Approximate values: calculated results with some random noise added.

Going by approximate r2SCAN+rVV10 with HSE06 band edges, the conduction band offset (ZrSeS relative to WS2) for ZrSeS on WS2 should be -0.85 eV.
For monolayer LaOCl stacked on monolayer BiClTe, the approximate r2SCAN+rVV10 with HSE06 band edges conduction band offset (LaOCl relative to BiClTe) is about 1.88 eV.
For the conduction band offset (In2Se3-tet relative to ZnPS3) for monolayer In2Se3-tet stacked on monolayer ZnPS3, the approximate r2SCAN+rVV10 with HSE06 band edges value is about -0.6 eV.
In the approximate r2SCAN+rVV10 with HSE06 band edges description of monolayer BiTeBr stacked on monolayer PbI2, the conduction band offset (BiTeBr relative to PbI2) is about -0.96 eV.
For a system consisting of monolayer MoSSe stacked on monolayer MoS2, the approximate r2SCAN+rVV10 with HSE06 band edges conduction band offset (MoSSe relative to MoS2) is 0.34 eV.
Within the approximate r2SCAN+rVV10 with HSE06 band edges approximation, the conduction band offset (HfS2 relative to SbI3) for monolayer HfS2 stacked on monolayer SbI3 takes the value -1.16 eV.
Note on monolayer MoS2 stacked on monolayer Cu2WS4: conduction band offset (MoS2 relative to Cu2WS4) with approximate r2SCAN+rVV10 with HSE06 band edges is about -0.09 eV.
The conduction band offset (PtS2 relative to Mo0.5W0.5Te2) that approximate r2SCAN+rVV10 with HSE06 band edges assigns to monolayer PtS2 stacked on monolayer MoxW1−xTe2 (x = 0.5) is -0.26 eV.
Note on PtSTe on MoTe2: conduction band offset (PtSTe relative to MoTe2) with approximate r2SCAN+rVV10 with HSE06 band edges is about -0.05 eV.
Property: conduction band offset (Sb2Te3 relative to BiBrTe); system: monolayer Sb2Te3 stacked on monolayer BiBrTe; approximate r2SCAN+rVV10 with HSE06 band edges value: about -0.1 eV.
In approximate r2SCAN+rVV10 with HSE06 band edges, the conduction band offset (WTeSe relative to PtS2) associated with monolayer WTeSe stacked on monolayer PtS2 is about 0.68 eV.
This section concerns monolayer PtSSe stacked on monolayer BiTeCl, whose conduction band offset (PtSSe relative to BiTeCl) in approximate r2SCAN+rVV10 with HSE06 band edges is about 1.66 eV.
We report the approximate r2SCAN+rVV10 with HSE06 band edges conduction band offset (BiOCl relative to WSSe) for monolayer BiOCl stacked on monolayer WSSe as -1.35 eV.
The predicted conduction band offset (PtSSe relative to Mo0.25W0.75Se2) for monolayer PtSSe stacked on monolayer MoxW1−xSe2 (x = 0.25), using approximate r2SCAN+rVV10 with HSE06 band edges, is about -0.5 eV.
Entry for monolayer MoxW1−xS2 (x = 0.5) stacked on monolayer GeI2: approximate r2SCAN+rVV10 with HSE06 band edges conduction band offset (Mo0.5W0.5S2 relative to GeI2) = -0.3 eV.
